Estimates from a network trained on simulations for materials that may not exist.

| Compound | Symmetry | Case | Functional | Remark | Transition level above valence band (+1/0) [eV] |
|---|---|---|---|---|---|
| tetragonal As4 In2 Si1 Sn1 | I-4 | As vacancy defect (Vac_As) | ML-r2SCAN+rVV10 with HSE06 band edges | further charges may be stable | 0.2 |
| BeGa2GeN4 | I-42m | C on N's site | ML-HSE06 | further charges may be stable | 0.0 |
| SrHfS3 | Pnma | F on S's site | ML-HSE06 | further charges may be stable | 2.3 |
| monoclinic S2 Se1 Zn3 | Cc | substitutional Cu impurity at the Zn site (Cu_Zn) | ML-r2SCAN with HSE06 band edges | further charges may be stable | 0.2 |
| monoclinic S3 Sb1 Sc1 | P21/c | substitutional In impurity at the Sb site (In_Sb) | ML-r2SCAN+rVV10 with HSE06 band edges | further charges may be stable | 0.4 |
| hexagonal Li8 O6 Si1 | P63cm | substitutional F impurity at the O site (F_O) | ML-r2SCAN with HSE06 band edges | further charges may be stable | 5.7 |
| FeAsSe | P-43m | interstitial H | ML-r2SCAN with HSE06 band edges | further charges may be stable | 0.9 |
| monoclinic O8 P2 W1 | C2/m | substitutional Nb impurity at the W site (Nb_W) | ML-r2SCAN+rVV10 with HSE06 band edges | further charges may be stable | 0.6 |
| hexagonal Cu1 Ge1 Se7 Y3 | P63 | substitutional Zr impurity at the Y site (Zr_Y) | ML-HSE06 | further charges may be stable | 1.7 |
| orthorhombic Hg1 Mg2 S3 | Fdd2 | substitutional Al impurity at the Mg site (Al_Mg) | ML-DD-RSH-CAM | further charges may be stable | 3.4 |
| tetragonal Mg3 N4 Sr1 Zr1 | I41/a | Sr-on-Mg antisite defect (Sr_Mg) | ML-r2SCAN with HSE06 band edges | further charges may be stable | 0.4 |
| La2Hf3Mg6SO14 | C2/c | O vacancy | ML-HSE06 | further charges may be stable | 3.2 |
| Zn3TeSe2 | Cc | Fe on Zn's site | ML-HSE06 | further charges may be stable | 0.2 |
| monoclinic Cd1 Cu1 Ga1 S3 | Cm | substitutional F impurity at the S site (F_S) | ML-HSE06 | further charges may be stable | 1.4 |
| MnSe | P4/nmm | Zn on Mn's site | ML-r2SCAN+rVV10 with HSE06 band edges | further charges may be stable | 0.3 |
| tetragonal In5 Na1 S8 | P-42m | interstitial H (H_i) | ML-DD-RSH-CAM | further charges may be stable | 2.7 |
| Zr3N4 | I-43d | C on N's site | ML-r2SCAN with HSE06 band edges | further charges may be stable | 0.3 |
| LaBiCu2O2Se2 | P4mm | F on O's site | ML-r2SCAN with HSE06 band edges | further charges may be stable | 1.0 |
| orthorhombic C1 Cs1 N1 Se1 | Pnma | interstitial H (H_i) | ML-HSE06 | further charges may be stable | 2.2 |
| monoclinic Al2 In1 P3 | Cc | interstitial Al (Al_i) | ML-HSE06 | further charges may be stable | 2.3 |
| Ba2SeS | R-3m | As on Se's site | ML-HSE06 | further charges may be stable | 0.7 |
| cubic In3 Lu1 P4 | P-43m | interstitial In (In_i) | ML-r2SCAN with HSE06 band edges | further charges may be stable | 1.8 |
| SrGa2O(BO3)2 | R32 | Os on Ga's site | ML-r2SCAN with HSE06 band edges | further charges may be stable | 3.1 |
| rhombohedral Cu2 Hg1 O3 | R-3m | substitutional S impurity at the O site (S_O) | ML-HSE06 | further charges may be stable | 0.4 |